Surrogate-model predictions

1. cubic LaRu2(111)/AlB2-type ThNi2(10-10): ML-predicted r2SCAN+rVV10 separation work 3.58 J m-2
2. α-Ti3SiC2(0001)/body-centered cubic Nb(110): ML-predicted r2SCAN+rVV10 separation work 4.79 J m-2
3. orthorhombic YCuS2(100)/orthorhombic SrZrO3(010): ML-predicted r2SCAN+rVV10 separation work 1.15 J m-2
4. Im-3m W(111) on Cmcm YSi(010): ML-predicted r2SCAN+rVV10 separation work 3.57 J m-2